CaMg2Al9 intermetallic (P4/mmm) was studied in ML-r²SCAN, where its bare plasma frequency ω_pl equals 7.41 eV.
the indium titanium sulfide InTi2S4 (P2/m) was studied in ML-r²SCAN+rVV10, where its bare plasma frequency ω_pl equals 2.55 eV.
Within ML-r²SCAN, from the Fermi surface, Ge3AsO8 (Immm) is found to have a ⟨ħω_p⟩ of 2.87 eV.
Within ML-r²SCAN, Sc6Ni5Rh (Cmmm) is found to have a bare plasma frequency ω_pl of 5.57 eV.
Within ML-r²SCAN, Y8NbN6 (R-3) is found to have an intraband plasma energy at the r2SCAN level of 2.44 eV.
Within ML-r²SCAN, LuCu4Al8 intermetallic (I4/mmm) is found to have a bare plasma frequency ω_pl of 4.57 eV.
NbRh6Ga4 intermetallic (P-6m2) was studied in ML-r²SCAN, where its bare plasma frequency ω_pl equals 3.08 eV.
Within ML-r²SCAN+rVV10, the scandium bismuth telluride Sc4Bi3Te (R-3m) is found to have a bare plasma frequency ω_pl of 2.98 eV.
Y4Co3Cu intermetallic (Pmm2) was studied in ML-r²SCAN, where its bare plasma frequency ω_pl equals 1.94 eV.
Within ML-r²SCAN, Zr3Sc2Zn13CoAu8 (P1) is found to have a bare plasma frequency ω_pl of 2.69 eV.
Zr20Zn5CoCu6 intermetallic (Pmm2) was studied in ML-r²SCAN, where its bare plasma frequency ω_pl equals 1.99 eV.
the hafnium oxide Hf6O (P-31m) was studied in ML-r²SCAN, where its bare plasma frequency ω_pl equals 2.71 eV.
Within ML-r²SCAN, La2AgAu3Zn4 intermetallic (P-4m2) is found to have a bare plasma frequency ω_pl of 4.53 eV.
CoPdNd2As2O2 (P-4m2) was studied in ML-r²SCAN, where its bare plasma frequency ω_pl equals 3.07 eV.
Within ML-r²SCAN, the barium strontium oxide Ba4SrO4 (I4mm) is found to have a bare plasma frequency ω_pl of 1.89 eV.
ThNiRh2 (R-3m) was studied in ML-r²SCAN, from the Fermi surface, where its ⟨ħω_p⟩ equals 3.04 eV.
MnPd5Mo6 intermetallic (R3m) was studied in ML-r²SCAN, where its bare plasma frequency ω_pl equals 3.66 eV.
the strontium palladium copper phosphide Sr2Pd6CuP (R-3m) was studied in ML-r²SCAN, where its bare plasma frequency ω_pl equals 2.48 eV.
Within ML-r²SCAN, SmCu2Sn2 (P4/nmm) is found to have a bare plasma frequency ω_pl of 4.63 eV.
Within ML-r²SCAN, Sc3CO2 (P6_3/mmc) is found to have a bare plasma frequency ω_pl of 3.66 eV.
Within ML-r²SCAN, Pt9Pd12Ni7Cu4Zn7 (Imm2) is found to have a bare plasma frequency ω_pl of 3.76 eV.
Within ML-r²SCAN, Mg8Zn intermetallic (I4/mmm) is found to have a bare plasma frequency ω_pl of 7.27 eV.
La9Mn8Ga4Pd12 intermetallic (R-3m) was studied in ML-r²SCAN, where its bare plasma frequency ω_pl equals 1.84 eV.
CaScRh4 intermetallic (F-43m) was studied in ML-r²SCAN, where its bare plasma frequency ω_pl equals 4.68 eV.
Within ML-r²SCAN, Ti8Mo intermetallic (I4/mmm) is found to have a bare plasma frequency ω_pl of 3.68 eV.
the scandium magnesium germanide ScMg6Ge2 (P4/mmm) was studied in ML-r²SCAN, where its bare plasma frequency ω_pl equals 4.63 eV.
MgMn7In2 intermetallic (I4/mmm) was studied in ML-r²SCAN, where its bare plasma frequency ω_pl equals 2.92 eV.
TiFe3 intermetallic (P-6m2) was studied in ML-r²SCAN, from the Fermi surface, where its ⟨ħω_p⟩ equals 4.14 eV.
Within ML-r²SCAN, MgLa2Zr2 (Cmcm) is found to have a bare plasma frequency ω_pl of 2.72 eV.
Within ML-r²SCAN, Ni4Te3S (Pmn21) is found to have a bare plasma frequency ω_pl of 2.80 eV.
Within ML-r²SCAN, the calcium zirconium chromium oxide Ca3Zr2CrO3 (Pmmn) is found to have a bare plasma frequency ω_pl of 2.17 eV.
Within ML-r²SCAN, the gold aluminum germanide Au4AlGe (C2/c) is found to have a bare plasma frequency ω_pl of 5.42 eV.